compound & space group & system & method & remark & result \\
\hline
BeSe & P63mc & Be migration by the vacancy mechanism, charge: 2, path: the easiest & ML-r2SCAN+rVV10 on a learned potential's paths & - & activation energy for migration 1.5 eV \\
amorphous Si74Mg21Ni5 oxide & - & - & ML-r2SCAN with HSE06's shift & a learned potential made the glass; this method failed a lab check & estimated Tauc-plot optical bandgap 5.7 eV \\